Surrogate-model predictions

| Compound | System | Functional | Remark | Energy of the +2/+1 transition above the valence band top [eV] |
|---|---|---|---|---|
| polar orthorhombic HfO2 | complex of Al at a site normally held by Hf and N at an interstitial site at nearest-neighbour separation | surrogate HSE06 | shallow levels aren't counted | 1.78 |